# Properties predicted by machine learning (not calculations)

Calculations on Mg2Zr7O16 [R-3] with ML-r2SCAN shifted to the HSE06 gap yield an ideal solar conversion efficiency of a 0.5 micron thick PV cell without phonon-assisted absorption of 0 %.
With ML-r2SCAN+U shifted to the HSE06 gap, we obtain for CoAlF6 [P-1] an ideal solar conversion efficiency of a 0.5 micron thick PV cell without phonon-assisted absorption of 0 %.
With ML-r2SCAN shifted to the HSE06 gap, we obtain for BaPr2H8 [Immm] an ideal solar conversion efficiency of a 0.5 micron thick PV cell without phonon-assisted absorption of 4 %.
With ML-r2SCAN shifted to the HSE06 gap, we obtain for SrPa2O6 [P-31m] an ideal solar conversion efficiency of a 0.5 micron thick PV cell without phonon-assisted absorption of 0 %.